Compound; Symmetry; System; Functional; Remark; Trap level E_t − E_v (0/−) [eV]
AgErS2; I4_1md; N dopant on a S site; ML-hybrid DFT (HSE06); "further charges may be stable; 4f levels left out"; 0.04
GeSeS; P21/c; In on Ge's site; ML-hybrid DFT (HSE06); further charges may be stable; 0.68
double perovskite PtMgLa2O6; -; N dopant on an O site; ML-r2SCAN with HSE06 band edges; further charges may be stable; 1.76
InAl2P3; Cc; Mg on In's site; ML-DD-RSH-CAM; further charges may be stable; 0.08
In2Al5As5P2; P2/c; C dopant on a P site; ML-r2SCAN with HSE06 band edges; further charges may be stable; 0.04
Ru3Al2Si3; P-1; Ti on Al's site; ML-r2SCAN with HSE06 band edges; further charges may be stable; 0.39
In2MnO5; Pnma; Zn dopant on an In site; ML-r2SCAN with HSE06 band edges; further charges may be stable; 0.89
Al2SiO5; P-1; Zr on Al's site; ML-r2SCAN with HSE06 band edges; further charges may be stable; 7.21
TlVO(PO4)2; P212121; Si on V's site; ML-DD-RSH-CAM; further charges may be stable; 2.80
2H-AlAgO2; -; As dopant on an O site; ML-hybrid DFT (HSE06); further charges may be stable; 2.06
Li3BN2; P2_1/c; B-on-N antisite; ML-DD-RSH-CAM; further charges may be stable; 3.48
Na2Li3AgGe3W3N12; P-1; N vacancy; ML-hybrid DFT (HSE06); further charges may be stable; 2.48
K2Pb(SO4)2; R-3m; As on O's site; ML-hybrid DFT (HSE06); further charges may be stable; 3.15
Sr3In2As4; C2/c; Sn on In's site; ML-hybrid DFT (HSE06); further charges may be stable; 1.16
SrB2O4; Pnma; interstitial O; ML-r2SCAN with HSE06 band edges; further charges may be stable; 2.71
CsONa; P-1; Na vacancy; ML-hybrid DFT (HSE06); further charges may be stable; 0.78
Cd2ZnMg2Rb4S9; Cm; S-on-Rb antisite; ML-hybrid DFT (HSE06); further charges may be stable; 0.91
SrBe2Ge9P16; R-3c; Cr on Ge's site; ML-r2SCAN with HSE06 band edges; further charges may be stable; 0.70
CaY2HfSe6; C2; Hf on Ca's site; ML-r2SCAN with HSE06 band edges; further charges may be stable; 2.28
PdSeO4; C2/c; N dopant on an O site; ML-DD-RSH-CAM; further charges may be stable; 3.53
U2PaK3As6; C2/m; C dopant on an As site; ML-r2SCAN+rVV10 with HSE06 band edges; further charges may be stable; 0.50
Zn6LiK2CsO8; Cm; Li interstitial; ML-DD-RSH-CAM; further charges may be stable; 5.37
SmF3; P6_3/m; O dopant on a F site; ML-DD-RSH-CAM; "further charges may be stable; 4f levels left out"; 6.51
Zn2SiO4; Pnma; Bi dopant on an O site; ML-r2SCAN with HSE06 band edges; further charges may be stable; 3.87